ML estimates for real and hypothetical materials (not calculations)

* Pt2Si(112) deposited on CuTe(001), coincidence cell 2: ML-r2SCAN+rVV10 (remark: this method failed a lab check) ideal work of separation 0.80 J m-2
* LaOCl(001) deposited on Zn2SnO4(010) [spinel (110)]: ML-r2SCAN+rVV10 (remark: this method failed a lab check) ideal work of separation 0.74 J m-2
* V2GaC(0001) deposited on Pd5B2(100): ML-r2SCAN+rVV10 (remark: this method failed a lab check) ideal work of separation 4.51 J m-2
* P6/mmm YbSi2(11-20) on I222 Ag2BaSnS4(010): ML-r2SCAN+rVV10 (remark: this method failed a lab check) ideal work of separation 0.87 J m-2
* ScPt(110) deposited on B4C(010): ML-r2SCAN+rVV10 (remark: this method failed a lab check) ideal work of separation 3.47 J m-2
* Te(10-10) deposited on TeO3(11-20): ML-r2SCAN+rVV10 (remark: this method failed a lab check) ideal work of separation 1.19 J m-2
* RbLuO2(10-11) deposited on ZnAl2Te4(100): ML-r2SCAN+rVV10 (remark: this method failed a lab check) ideal work of separation 0.39 J m-2
* FeCo(110) deposited on InGa3N4(010) [wurtzite (11-20)]: ML-r2SCAN+rVV10 (remark: this method failed a lab check) ideal work of separation 2.45 J m-2
* InP(110) deposited on ZnO(0001)B, coincidence cell 2: ML-r2SCAN+rVV10 (remark: this method failed a lab check) ideal work of separation 1.34 J m-2
* Ag3PO4(110) deposited on Ca3BiN(100), coincidence cell 2: ML-r2SCAN+rVV10 (remark: this method failed a lab check) ideal work of separation 2.09 J m-2
* RhTe(10-10) deposited on BaSnO3(100): ML-r2SCAN+rVV10 (remark: this method failed a lab check) ideal work of separation 0.55 J m-2
* Pnma IrSi(010) on Pmmn RuB2(110), fit 3: ML-r2SCAN+rVV10 (remark: this method failed a lab check) ideal work of separation 3.55 J m-2